Calculated results with some random noise added

compound	symmetry	case	functional	remark	result
theta-Al2O3	-	N–Mg defect pair (N_O–Mg_Al)	approximate HSE06	-	transition level below conduction band (+2/+1) 6.44 eV
4H-SiC	P63mc, no. 186	vacancy–P defect pair (V_Si–P_Si)	approximate HSE06	P_Si–v_Si can rearrange into a lower defect	transition level above valence band (0/-1) 1.48 eV
monoclinic ZrO2	P21/c	Si on Zr's site next to Si on Zr's site	approximate HSE06	-	transition level below conduction band (+1/0) 4.21 eV
GaSb	-	vacancy–Be defect pair (V_Ga–Be_Ga)	approximate HSE06	at or just beyond a band edge in HSE06	transition level above valence band (-3/-4) 1.05 eV
ordered Hf0.5Zr0.5O2	Pc, no. 7	Mg–La defect pair (Mg_Hf–La_Hf), ordered mixed crystal	approximate HSE06	the host may rearrange around La_Hf–Mg_Hf(+1); the host may rearrange around Mg_Hf(+1); a lower state of Mg_Hf(+1) may be missing	binding energy (positive if they attract) (La_Hf(0) + Mg_Hf(+1) → La_Hf–Mg_Hf(+1)) 1.33 eV
2H-WS2	P63/mmc, no. 194	H–Ta defect pair (H_i–Ta_W)	approximate HSE06	-	binding energy (positive if they attract) (between neutral defects) 2.12 eV
hexagonal La2O3	P-3m1, no. 164	vacancy–Hf defect pair (V_La–Hf_La)	approximate HSE06	-	transition level above valence band (+1/0) 0.94 eV
bixbyite In2O3	Ia-3, no. 206	C–Al defect pair (C_O–Al_In)	approximate HSE06	-	binding energy (positive if they attract) (Al_In(0) + C_O(+2) → Al_In–C_O(+2)) 0.83 eV
β-Ga2O3	-	migration of the Ca interstitial, q=+2	approximate HSE06	-	migration barrier (along [0 1 0]) 1.09 eV
polar orthorhombic HfO2	-	vacancy-assisted diffusion of substitutional Ta on Hf sites, q=-3	approximate r²SCAN	-	migration barrier (along [0 0 1]) 3.26 eV
cubic diamond (C)	-	C–N defect pair (C_i–N_C)	approximate HSE06	-	binding energy (positive if they attract) (N_C(0) + C_i(0) → N_C–C_i(0)) 5.62 eV
zinc-blende Si0.5Ge0.5	-	vacancy–B defect pair (V_Si–B_Si), ordered mixed crystal	approximate HSE06	B_Si–v_Si(-3) can rearrange into a lower defect; B_Si–v_Si can rearrange into a lower defect; B_Si(-1) can rearrange into a lower defect	binding energy (positive if they attract) (B_Si(-1) + v_Si(-2) → B_Si–v_Si(-3)) -0.84 eV
C-type Y2O3	-	H–Hf defect pair (H_i–Hf_Y)	approximate HSE06	-	binding energy (positive if they attract) (Hf_Y(+1) + H_i(-1) → Hf_Y–H_i(0)) 0.56 eV
quartz (SiO2)	P3221, no. 154	Li–Sn defect pair (Li_i–Sn_Si)	approximate HSE06	the host may rearrange around Sn_Si–Li_i(-1); the host may rearrange around Li_i(-1)	binding energy (positive if they attract) (Sn_Si(0) + Li_i(-1) → Sn_Si–Li_i(-1)) 3.73 eV
CaF2	Fm-3m	O migration by the vacancy mechanism, fluorite-type, on F's site, paired with a vacancy of F, charge 0	approximate HSE06	-	migration barrier (in all three dimensions) 0.94 eV
zinc-blende BN	-	migration of the H interstitial, q=+1	approximate HSE06	-	migration barrier (in all three dimensions) 0.31 eV
AlN	-	H–vacancy defect pair (H_i–V_N)	approximate HSE06	the atom fills the vacancy	binding energy (positive if they attract) (Fermi level at mid-gap) 0.92 eV
ordered zinc-blende In0.5Ga0.5As	-	migration of the Fe interstitial, q=+2, unpaired electrons: 4	approximate r²SCAN	The search reached its limit of time before it had tried every likely hop, so a lower path is likelier than usual	migration barrier (within the (0 0 1) plane) 0.62 eV
TiO2	I41/amd	Ni migration by the interstitial mechanism, anatase, charge +2, unpaired electrons: 2	approximate HSE06	-	migration barrier (in all three dimensions) 0.71 eV
Si	-	B–vacancy pair (V_Si–B_Si)	approximate HSE06	the host may rearrange around v_Si(-2)	binding energy (positive if they attract) (Fermi level at the conduction band's bottom) -0.36 eV
zircon (ZrSiO4)	-	H–vacancy defect pair (H_i–V_O)	approximate HSE06	-	binding energy (positive if they attract) (between neutral defects) 2.5 eV
MgO	-	Sc–Sc defect pair (Sc_Mg–Sc_Mg)	approximate HSE06	-	binding energy (positive if they attract) (Sc_Mg(+1) + Sc_Mg(+1) → Sc_Mg–Sc_Mg(+2)) -0.58 eV
GaP	-	vacancy–Mg defect pair (V_Ga–Mg_Ga)	approximate HSE06	Mg_Ga–v_Ga(0) can rearrange into a lower defect; Mg_Ga–v_Ga(-1) can rearrange into a lower defect; Mg_Ga–v_Ga can rearrange into a lower defect	transition level below conduction band (0/-1) 1.75 eV
diamond-cubic Ge	Fd-3m	P on Ge's site next to P on Ge's site	approximate HSE06	-	binding energy (positive if they attract) (between neutral defects) 0.09 eV
rhombohedral LaAlO3	-	vacancy-assisted diffusion of substitutional S on O sites, q=+2	approximate r²SCAN	-	migration barrier (in all three dimensions) 1.42 eV
ZnSe	-	migration of the Zr interstitial, q=+1, unpaired electrons: 3	approximate HSE06	The search reached its limit of time before it had tried every likely hop, so a lower path is likelier than usual; If the spin changes on the way, to 1 unpaired electrons, the barrier in r2SCAN could be as low as 0.78 eV	migration barrier (in all three dimensions) 1.66 eV
GaN	-	Li–Ca defect pair (Li_Ga–Ca_Ga)	approximate HSE06	-	binding energy (positive if they attract) (Ca_Ga(-1) + Li_Ga(-1) → Ca_Ga–Li_Ga(-2)) 0.19 eV
BAs	F-43m	Zn migration by the interstitial mechanism, zinc-blende, charge 0	approximate r²SCAN	In r2SCAN a form with the displaced host atom further from the guest, or the host further rearranged, lies up to 0.3 eV below the lowest compact form	migration barrier (in all three dimensions) 0.73 eV
zinc-blende GaAs	F-43m	B on Ga's site next to Si on As's site	approximate HSE06	B_Ga–Si_As(-1) can rearrange into a lower defect	binding energy (positive if they attract) (between neutral defects) 0.47 eV